Machine-learning estimates, not calculations

| Compound | Theory | Remark | Work of separation [J/m²] |
|---|---|---|---|
| P6/mmm YbSi2(11-21) on P63/mmc Ru(10-11) | ML-estimated r2SCAN+rVV10 | - | 4.54 |
| Ba$_3$As$_2$O$_8$(01$\bar{1}$2) [R$\bar{3}$m]/RuSb$_2$(010) [Pnnm] interface | ML-estimated r2SCAN+rVV10 | - | 0.52 |
| P6/mmm LaCu2(0001) on F-43m ZnS(110) | ML-estimated r2SCAN+rVV10 | this method failed a lab check: work of separation | 1.25 |
| Tm(10$\bar{1}$0) [P6$_3$/mmc]/MoO$_2$(100) [P4$_2$/mnm] interface | ML-estimated r2SCAN+rVV10 | - | 4.22 |
| Ti$_2$O$_3$(11$\bar{2}$0) [R$\bar{3}$c]/PrBr$_3$(11$\bar{2}$0) [P6$_3$/m] interface | ML-estimated r2SCAN+rVV10 | this method failed a lab check: work of separation | 0.51 |
| Ir(001) on SrMoO4(001) (scheelite structure) | ML-estimated r2SCAN+rVV10 | this method failed a lab check: a work of adhesion's change between two substrates | 0.94 |
| Nb$_5$Se$_4$(100) [I4/m]/BaPbO$_3$(001) [Imma] interface | ML-estimated r2SCAN+rVV10 | this method failed a lab check: work of separation | 2.14 |
| I4/mmm TiH2(112) on P4mm BaTiO3(100) | ML-estimated r2SCAN+rVV10 | this method failed a lab check: work of separation | 2.13 |
| P63/mmc Ti(10-10) on P42/mnm NiF2(100) | ML-estimated r2SCAN+rVV10 | this method failed a lab check: work of separation | 1.9 |
| ScPt$_3$(111) [Pm$\bar{3}$m]/ZnGeO$_3$(0001) [R$\bar{3}$] interface | ML-estimated r2SCAN+rVV10 | this method failed a lab check: work of separation | 1.59 |
| Hf$_2$Te(001) [C2/m]/RbLuSe$_2$(10$\bar{1}$4) [R$\bar{3}$m] interface | ML-estimated r2SCAN+rVV10 | this method failed a lab check: work of separation | 0.52 |
| CuAu(101) coating on C54-structured TiSi$_2$(010) | ML-estimated r2SCAN+rVV10 | this method has passed no lab check, and failed one on pairs that react | 2.89 |
| ErMg(110) [Pm$\bar{3}$m]/AlSb(110) [F$\bar{4}$3m] interface | ML-estimated r2SCAN+rVV10 | this method failed a lab check: work of separation | 1.81 |
| NiS(02$\bar{2}$1) [R3m]/TiRu(111) [Pm$\bar{3}$m] interface | ML-estimated r2SCAN+rVV10 | - | 3.4 |
| P63/mmc Tc(0001) on P42/mnm MgF2(101) | ML-estimated r2SCAN+rVV10 | this method failed a lab check: work of separation | 0.93 |
| P63/mmc Hf(10-11) on P63/mmc Tm(0001) | ML-estimated r2SCAN+rVV10 | - | 2.98 |
| Ta(110) coating on V-terminated V$_3$Si(111) | ML-estimated r2SCAN+rVV10 | this method has passed no lab check, and failed one on pairs that react | 4.62 |
| RuAs$_2$(101) [Pnnm]/AgGaSe$_2$(101) [I$\bar{4}$2d] interface | ML-estimated r2SCAN+rVV10 | - | 1.16 |
| Ru$_2$Si(001) [Pnma]/CaSnO$_3$(100) [Pnma] interface | ML-estimated r2SCAN+rVV10 | this method failed a lab check: work of separation | 2.65 |
| Fdd2 TiP2S6(110) on P4/mmm potassium tetrachloroplatinate (001) | ML-estimated r2SCAN+rVV10 | - | 0.2 |
| SnNb$_2$O$_6$(100) [C2/c]/Ca$_3$V$_2$O$_8$(100) [C2/m] interface | ML-estimated r2SCAN+rVV10 | - | 0.36 |
| Hf$_2$Si(101) [I4/mcm]/TiO(001) [C2/m] interface | ML-estimated r2SCAN+rVV10 | - | 2.47 |
| Ag$_2$BaS$_2$(10$\bar{1}$1) [P$\bar{3}$m1]/BaMg$_2$P$_2$(10$\bar{1}$1) [P$\bar{3}$m1] interface | ML-estimated r2SCAN+rVV10 | - | 1.16 |
| YCu$_5$(11$\bar{2}$1) [P6/mmm]/PrMg$_2$(110) [Fd$\bar{3}$m] interface | ML-estimated r2SCAN+rVV10 | - | 2.46 |
| P63/mmc Zr(10-11) on P6/mmm YB2(11-20) | ML-estimated r2SCAN+rVV10 | - | 3.46 |
| ScSi(001) [Cmcm]/HfO$_2$(010) [Pbca] interface | ML-estimated r2SCAN+rVV10 | this method failed a lab check: work of separation | 1.83 |
| ZrOS(100) [P2$_1$3]/AgLaOS(102) [P4/nmm] interface | ML-estimated r2SCAN+rVV10 | - | 1.57 |
| SiTe$_2$(01$\bar{1}$1) [P$\bar{3}$m1]/ThN(100) [Fm$\bar{3}$m] interface | ML-estimated r2SCAN+rVV10 | - | 1.97 |
| Pb(111) on La2O3(0001) (A-type sesquioxide structure) | ML-estimated r2SCAN+rVV10 | this method failed a lab check: a work of adhesion's change between two substrates | 0.42 |
| La(001) on ZnO(10−10) (wurtzite structure) | ML-estimated r2SCAN+rVV10 | this method failed a lab check: a work of adhesion's change between two substrates | 1.86 |
| Ni$_3$Si(100) [Pm$\bar{3}$m]/RbO(001) [Immm] interface | ML-estimated r2SCAN+rVV10 | this method failed a lab check: work of separation | 0.55 |
| Pm-3m LiTl(100) on Pnma HfSi(001) | ML-estimated r2SCAN+rVV10 | - | 1.84 |